formula & symmetry & system & method & remark & result \\
\hline
Ca$_{2}$Y$_{2}$Al$_{8}$V$_{3}$Cu$_{4}$ & P6/mmm & - & ML-DFT (r2SCAN) & - & wavelength of the reflectance dip 480 nm \\
zirconium tin oxide ZrSn$_{3}$O$_{8}$ & P2/m & - & ML-r²SCAN shifted to the HSE06 gap & - & static refractive index n(0) 1.97 \\
intermetallic MgAuPt$_{4}$Ga$_{2}$ & P4/mmm & - & ML-DFT (r2SCAN) & - & C$_{66}$ 69.3 GPa \\
Pb(111) on Ta-ended TaB2(0001) (aluminium diboride structure) & - & - & ML-r²SCAN+rVV10 & this method failed a lab check & W$_{adh}$ (upper limit 2 × metal surface energy) 0.93 J/m² \\
intermetallic Mg$_{5}$Zn$_{2}$Ni$_{4}$ & Pbam & - & ML-DFT (r2SCAN) & - & ρλ figure of merit along the worst transport axis 20.1 ×10⁻¹⁶ Ω m² \\
Sr6In4Ga3Fe3 & C2/c & - & ML-DFT (r2SCAN) & - & Re(ε) at 633 nm -3.0 \\
tetragonal Pt$_{3}$Ge(101) on a tetragonal Ba$_{3}$In$_{2}$O$_{6}$(001) substrate & - & - & ML-r²SCAN+rVV10 with HSE06 band edges & this method failed a lab check & hole injection barrier 2.06 eV \\
yttrium rhodium silicide Y$_{3}$Rh$_{2}$Si$_{9}$ & Immm & - & ML-DFT (r2SCAN) & - & C$_{44}$ 80.4 GPa \\
Sc$_{2}$Si$_{2}$O$_{7}$ (scandium disilicate) & P4$_{3}$2$_{1}$2 & F$_\text{i}$ center & ML-r²SCAN, against HSE06's band edges & - & deepest defect energy level (above the VBM or below the CBM, whichever is closer) 1.98 eV \\
Na3Ga2As3 & Cmcm & - & ML-r²SCAN shifted to the HSE06 gap & - & n$_{c}$(589 nm) 3.58 \\
Nd4Co3FeS12 & P-1 & - & ML-r²SCAN+U & - & v$_{m}$ 3.24 km s⁻¹ \\
WSn2Ti & P4/mmm & - & ML-DFT (r2SCAN) & - & wavelength of the reflectance dip 455 nm \\
barium yttrium aluminum oxide Ba$_{3}$YAl$_{9}$O$_{18}$ & P6$_{3}$/m & - & ML-r²SCAN shifted to the HSE06 gap & - & ordinary refractive index at 589 nm 1.74 \\
titanium platinum gallium antimonide Ti$_{2}$Pt$_{2}$GaSb & I$\bar{4}$2d & - & ML-DFT (r2SCAN) & - & atomization energy per atom with SOC 5.11 eV per atom \\
Sc$_{3}$Zn$_{7}$CrTe$_{2}$IrRh$_{5}$ & Amm2 & - & ML-DFT (r2SCAN) & - & Im ε$_{inter}$ at ħω = 1.5 eV 27.3 \\
LiZrAsO4 & Pnma & - & ML-r²SCAN+U and HSE06 & - & birefringence δ 0.126 \\
intermetallic Nb$_{5}$CrRu$_{4}$ & P4/mmm & - & ML-DFT (r2SCAN) & - & Im ε$_{inter}$ at ħω = 1.5 eV 34.8 \\
intermetallic AuRu$_{5}$Al$_{6}$ & Immm & - & ML-DFT (r2SCAN) & - & longitudinal speed of sound 6.47 km s⁻¹ \\
intermetallic Y$_{7}$Pd$_{2}$Pt$_{2}$ & Imm2 & - & ML-DFT (r2SCAN) & - & L* 76.7 \\
HfRhPd$_{2}$Ir$_{2}$Al$_{2}$ & P$\bar{4}$m2 & - & ML-DFT (r2SCAN) & - & C$_{44}$ 100.5 GPa \\
AuInSiTe$_{4}$ & I$\bar{4}$ & - & ML-DFT (r2SCAN) & - & predicted smallest same-k valence-to-conduction gap with SOC 1.05 eV \\
YCo$_{2}$CP & Cmcm & - & ML-DFT (r2SCAN) & - & longitudinal speed of sound 6.85 km s⁻¹ \\
barium magnesium aluminum oxide Ba$_{3}$MgAl$_{4}$O$_{10}$ & P4$_{2}$/mnm & - & ML-DFT (r2SCAN) & - & birefringence δ 0.008 \\
GeSb2Se4 & Pbam & - & ML-r²SCAN+rVV10 & - & widest gap in the phonon density of states 7 cm^-1 \\